Neural-network predictions for materials that may not exist (not calculations).

We ran ML-r2SCAN+rVV10 on ZnO(11−20) covered by Zn(0001) (remark: this method failed a lab check) and found that its work of separation W_sep is 0.95 J m⁻². We ran ML-r2SCAN+rVV10 on BeO(11−20) covered by Cu(111) (remark: this method failed a lab check) and found that its work of separation W_sep is 0.64 J m⁻². We ran ML-r2SCAN+rVV10 on VB(111) covered by Cu(111) (remark: this method failed a lab check) and found that its work of separation W_sep is 3.76 J m⁻². We ran ML-r2SCAN+rVV10 on TaC(001) covered by Cd(0001) (remark: this method failed a lab check) and found that its work of separation W_sep is 1.12 J m⁻². We ran ML-r2SCAN+rVV10 on Ir(111) on C-ended W2C(110) (ζ-Fe2N structure) (remark: this method failed a lab check) and found that its work of separation W_sep is 3.95 J m⁻². We ran ML-r2SCAN+rVV10 on BaF2(110) covered by La(001) (remark: this method failed a lab check) and found that its work of separation W_sep is 0.69 J m⁻². When Ir(001) on Nb2C(01−11) (anti-CdI2 structure) is calculated with ML-r2SCAN+rVV10 (remark: this method failed a lab check), the work of separation W_sep is 5.28 J m⁻². When C54-structured TiSi2(111) covered by In(101) is calculated with ML-r2SCAN+rVV10 (remark: this method failed a lab check), the work of separation W_sep is 1.25 J m⁻². When NaTaO3(010) covered by Pt3Sn(111) is calculated with ML-r2SCAN+rVV10 (remark: this method failed a lab check), the work of separation W_sep is 0.67 J m⁻². We ran ML-r2SCAN+rVV10 on MoSi2(001) covered by Ag(001) (remark: this method failed a lab check) and found that its work of separation W_sep is 2.25 J m⁻². We ran ML-r2SCAN+rVV10 on Ca-terminated CaSnO3(010) covered by Co(0001) (remark: this method failed a lab check) and found that its work of separation W_sep is 1.20 J m⁻². When MoN(10−11) covered by Ir(001) is calculated with ML-r2SCAN+rVV10 (remark: this method failed a lab check), the work of separation W_sep is 4.68 J m⁻².